Formula, Symmetry, Functional, Result
RbFeSnTe4, Pnma, ML-r2SCAN+U, Young's modulus 19.1 GPa
Y6Co2Ca, Immm, ML-r2SCAN meta-GGA, transverse sound speed 2.17 km/s